Approximate values from a learned model for possibly hypothetical materials (not first-principles results):

[ML-r2SCAN meta-GGA] Ca2CdC3O9 (P212121), (001) surface plane: ionization energy = 6.61 eV
[ML-r²SCAN+rVV10] LaY2ScMnNb2S12 (P3121), (10-10) surface: ionization energy = 5.62 eV
[ML-r2SCAN meta-GGA] WOH2Br (P42/mnm), (100) surface plane: ionization energy = 5.18 eV
[ML-r²SCAN+rVV10] Al2KPTe2 (P-4m2), (112) surface plane: ionization energy = 4.91 eV
[ML-r²SCAN+U+rVV10] LiCu2O4 (P-1), (010) surface plane: ionization energy = 6.75 eV
[ML-r2SCAN meta-GGA] TiHf2O6 (Pca21), (010) surface plane: ionization energy = 7.74 eV
[ML-r2SCAN meta-GGA] RbSn2I4Br (Cmcm), (110) surface: ionization energy = 5.64 eV
[ML-r2SCAN meta-GGA] HfMgK2O4 (P2/m), (001) surface plane: ionization energy = 1.81 eV
[ML-r2SCAN meta-GGA] YNaK2Cl6 (R-3m), (01-12) surface plane: ionization energy = 6.97 eV
[ML-r2SCAN meta-GGA] Tl2In2ZnCd3Cs4Te12 (C2/c), (001) surface plane: ionization energy = 4.51 eV
[ML-r2SCAN meta-GGA] GaLiS2 (R-3m), (10-11) surface plane: ionization energy = 5.78 eV
[ML-r²SCAN+rVV10] AgBr (Pnma), (001) surface plane: ionization energy = 6.10 eV
[ML-r2SCAN meta-GGA] LiAsF6 (Fm-3m), (110) surface: ionization energy = 10.27 eV
[ML-r2SCAN meta-GGA] TiAlNaO4 (Pnma), (001) surface plane: ionization energy = 6.52 eV
[ML-r²SCAN+rVV10] SnCa2SrTe4 (Fmm2), (100) surface plane: ionization energy = 4.49 eV
[ML-r2SCAN meta-GGA] RuIn2Er4I2Br4 (C2), (100) surface plane (remark: 4f levels left out): ionization energy = 4.35 eV